Machine-learning estimates, not calculations

With ML-predicted r²SCAN+rVV10, we obtain for LaBi(100) grown on ZrRu(100) a work of separation (WoS) of 3.14 J m-2.
With ML-predicted r²SCAN+rVV10, we obtain for P6/mmm YbSi2(11-20) on Pnnm CaBr2(100) (remark: this method failed a lab check: work of separation) a work of separation (WoS) of 0.51 J m-2.
Calculations on TiSb2(101) grown on HfN(100) with ML-predicted r²SCAN+rVV10 yield a work of separation (WoS) of 1.81 J m-2.
With ML-predicted r²SCAN+rVV10, we obtain for TmIn3(100) grown on NiSb(10-11) a work of separation (WoS) of 2.39 J m-2.
With ML-predicted r²SCAN+rVV10, we obtain for a CuPd(110) coating on BaO-ended cubic perovskite-type BaTiO3(001) (remark: this method failed a lab check: a work of adhesion's change between two substrates) an interfacial cleavage energy of 0.85 J m-2.
Calculations on Co2MnGa(100) grown on monoclinic Al2O3(100) with ML-predicted r²SCAN+rVV10 (remark: this method failed a lab check: work of separation) yield a work of separation (WoS) of 1.12 J m-2.
With ML-predicted r²SCAN+rVV10, we obtain for Ti5Al2C3(0001) grown on Ba2OTe(001) (remark: this method failed a lab check: work of separation) a work of separation (WoS) of 1 J m-2.
With ML-predicted r²SCAN+rVV10, we obtain for TbTe(100) grown on ZnSnSb2(100) (remark: this method failed a lab check: work of separation) a work of separation (WoS) of 0.84 J m-2.
With ML-predicted r²SCAN+rVV10, we obtain for HfSi(210) grown on YTaO4(001) (remark: this method failed a lab check: work of separation) a work of separation (WoS) of 1.67 J m-2.
Calculations on Fm-3m CsH(110) on I-42d CuInTe2(103) with ML-predicted r²SCAN+rVV10 yield a work of separation (WoS) of 0.74 J m-2.
With ML-predicted r²SCAN+rVV10, we obtain for TaN(10-10) (P-62m) grown on Cr5B3(101) a work of separation (WoS) of 4.88 J m-2.
With ML-predicted r²SCAN+rVV10, we obtain for Ba2BiSbO6(11-20) grown on Zn2SnO4(010) [spinel (110)] a work of separation (WoS) of 1.59 J m-2.
Calculations on NbO(100) grown on AlInAs2(001) [zincblende (100)] with ML-predicted r²SCAN+rVV10 (remark: this method failed a lab check: work of separation) yield a work of separation (WoS) of 1.96 J m-2.
With ML-predicted r²SCAN+rVV10, we obtain for HfRu(111) grown on ScB2(0001) a work of separation (WoS) of 5.43 J m-2.
With ML-predicted r²SCAN+rVV10, we obtain for TiSi2(111) (Fddd) grown on Pd2Si(10-10) a work of separation (WoS) of 2.95 J m-2.
Calculations on YGa2(11-20) grown on MoB2(01-12) with ML-predicted r²SCAN+rVV10 yield a work of separation (WoS) of 3.24 J m-2.